Surrogate-model predictions for materials that may not exist (not first-principles results).

We ran ML-DFT-r2SCAN on Mg3Hf on amorphous ZrO2 (remark: a learned potential made the glass) and found that its unrelaxed work of separation is 2.12 J m⁻².
When a crystalline NiRu electrode on amorphous ZrO2 is calculated with ML-DFT-r2SCAN (remark: a learned potential made the glass), the unrelaxed work of separation is 1.68 J m⁻².
We ran ML-DFT-r2SCAN on a Zr3Tc electrode on amorphous HfO2 (remark: a learned potential made the glass) and found that its unrelaxed work of separation is 3.45 J m⁻².
We ran ML-DFT-r2SCAN on largely disordered AuTl on amorphous Al2O3 with 7 O/nm² between them (remark: a learned potential made the glass) and found that its unrelaxed work of separation is 2.15 J m⁻².
When a crystalline W3Ta electrode on amorphous ZrO2 is calculated with ML-DFT-r2SCAN (remark: a learned potential made the glass), the unrelaxed work of separation is 3.49 J m⁻².
We ran ML-DFT-r2SCAN on an AlMo electrode on amorphous Al2O3 (remark: a learned potential made the glass) and found that its unrelaxed work of separation is 1.61 J m⁻².
When crystalline W3IrN4 on amorphous SiO2 is calculated with ML-DFT-r2SCAN (remark: a learned potential made the glass), the unrelaxed work of separation is 0.67 J m⁻².
When an Al3Ir electrode on amorphous Al2O3, with 4.5 interfacial O atoms per nm² is calculated with ML-DFT-r2SCAN (remark: a learned potential made the glass), the unrelaxed work of separation is 2.75 J m⁻².
When an Al3Ti electrode on amorphous HfSiO4 is calculated with ML-DFT-r2SCAN (remark: a learned potential made the glass), the unrelaxed work of separation is 1.17 J m⁻².
We ran ML-DFT-r2SCAN on a crystalline HfNbN2 electrode on amorphous ZrO2, with 2 interfacial O atoms per nm² (remark: a learned potential made the glass) and found that its unrelaxed work of separation is 4.52 J m⁻².
We ran ML-DFT-r2SCAN on a La3Ta electrode on amorphous ZrO2 (remark: a learned potential made the glass) and found that its unrelaxed work of separation is 3.74 J m⁻².
We ran ML-DFT-r2SCAN on a Zr3Nb electrode on amorphous SiO2 (remark: a learned potential made the glass) and found that its unrelaxed work of separation is 3.11 J m⁻².